1L-GaS supported on ZrN(100) was studied in ML-r²SCAN+rVV10 with HSE06 band edges (remark: this method failed a lab check), where its n-type SBH equals 0.43 eV.
Within ML-r²SCAN+rVV10 with HSE06 band edges, 1L-WSi$_{2}$N$_{4}$ supported on Td-MoTe$_{2}$ (remark: this method failed a lab check) is found to have an n-type SBH of 1.68 eV.
1L-GaS supported on ZrSiTe was studied in ML-r²SCAN+rVV10 with HSE06 band edges (remark: this method failed a lab check), where its n-type SBH equals 1.33 eV.
Within ML-r²SCAN+rVV10 with HSE06 band edges, 1L-WSSe (S side down) supported on Ti$_{2}$CCl$_{2}$ (remark: this method failed a lab check) is found to have an n-type SBH of 0.72 eV.
Within ML-r²SCAN+rVV10 with HSE06 band edges, monolayer BiOCl on Ti3C2Cl2 (remark: this method failed a lab check) is found to have an n-type SBH of -0.02 eV.
1L-SnO supported on Td-WTe$_{2}$ was studied in ML-r²SCAN+rVV10 with HSE06 band edges (remark: this method failed a lab check), where its n-type SBH equals 2.48 eV.
Within ML-r²SCAN+rVV10 with HSE06 band edges, 1L-MoSSe (S side down) supported on Ti(0001) (remark: this method failed a lab check) is found to have an n-type SBH of 0.80 eV.
1L-MoSSe (Se side down) supported on Sn(101) was studied in ML-r²SCAN+rVV10 with HSE06 band edges (remark: this method failed a lab check), where its n-type SBH equals 0.88 eV.
1L-WS$_{2}$ supported on Mo(110) was studied in ML-r²SCAN+rVV10 with HSE06 band edges (remark: this method failed a lab check), where its n-type SBH equals 0.75 eV.
Within ML-r²SCAN+rVV10 with HSE06 band edges, 1L-ZrSe$_{2}$ supported on TaSe$_{2}$ (remark: this method failed a lab check) is found to have an n-type SBH of 0.64 eV.
Within ML-r²SCAN+rVV10 with HSE06 band edges, 1L-Sb$_{2}$Te$_{3}$ supported on VTe$_{2}$ (remark: this method failed a lab check) is found to have an n-type SBH of 0.31 eV.
Within ML-r²SCAN+rVV10 with HSE06 band edges, 1L-SnSe$_{2}$ supported on Pd(110) (remark: this method failed a lab check) is found to have an n-type SBH of 0.18 eV.
Within ML-r²SCAN+rVV10 with HSE06 band edges, 1L-GeSe supported on HfTe$_{2}$ (remark: this method failed a lab check) is found to have an n-type SBH of 1.58 eV.
monolayer ZrS3 on PtTe was studied in ML-r²SCAN+rVV10 with HSE06 band edges (remark: this method failed a lab check), where its n-type SBH equals 0.26 eV.
monolayer SnO on TiSe2 was studied in ML-r²SCAN+rVV10 with HSE06 band edges (remark: this method failed a lab check), where its n-type SBH equals 3.02 eV.
Within ML-r²SCAN+rVV10 with HSE06 band edges, 1L-ZrNCl supported on Sn(101) (remark: this method failed a lab check) is found to have an n-type SBH of 0.18 eV.
monolayer BiOI on NiSi2(110) was studied in ML-r²SCAN+rVV10 with HSE06 band edges (remark: this method failed a lab check), where its n-type SBH equals -0.22 eV.
1L-α-In$_{2}$Se$_{3}$ (octahedral In down) supported on IrO$_{2}$(110) was studied in ML-r²SCAN+rVV10 with HSE06 band edges (remark: this method failed a lab check), where its n-type SBH equals 0.13 eV.
1L-PbI$_{2}$ supported on Ag(110) was studied in ML-r²SCAN+rVV10 with HSE06 band edges (remark: this method failed a lab check), where its n-type SBH equals -0.26 eV.
Within ML-r²SCAN+rVV10 with HSE06 band edges, 1L-WS$_{2}$ supported on Ir(111) (remark: this method failed a lab check) is found to have an n-type SBH of 0.86 eV.
1L-ZrS$_{3}$ supported on As(01$\bar{1}$2) was studied in ML-r²SCAN+rVV10 with HSE06 band edges (remark: this method failed a lab check), where its n-type SBH equals 0.16 eV.
Within ML-r²SCAN+rVV10 with HSE06 band edges, 1L-SnSe supported on Sn(100) (remark: this method failed a lab check) is found to have an n-type SBH of 0.72 eV.
1L-α-In$_{2}$Se$_{3}$ (tetrahedral In down) supported on Nb(110) was studied in ML-r²SCAN+rVV10 with HSE06 band edges (remark: this method failed a lab check), where its n-type SBH equals 0.49 eV.